compound	space group	functional	result
Tb4GaSbS9	Aea2	ML-r2SCAN meta-GGA	electronic dielectric permittivity ε_el (r2SCAN meta-GGA) 7.08
Rb2SrSe2O6	R-3m	ML-PBE0	high-frequency dielectric constant ε_∞ 2.59
Sr5Sb2O2	Cc	ML-r2SCAN meta-GGA	electronic dielectric permittivity ε_el (r2SCAN meta-GGA) 6.56
PbGaAgSe4	I-4	ML-HSE06, on the structure from r2SCAN	ε_∞ (HSE06) 8.6
C16H14O10	P-1	ML-r2SCAN meta-GGA	electronic dielectric permittivity ε_el (r2SCAN meta-GGA) 2.89
Bi2PbO4	C2/m	ML-HSE06 hybrid DFT	high-frequency dielectric constant ε_∞ 5.59
Ni3P2O8	Cmce	ML-r2SCAN+U and HSE06	high-frequency dielectric constant ε_∞ 3.37
Ta6BaO16	Cm	ML-HSE06 hybrid DFT	high-frequency dielectric constant ε_∞ 4.54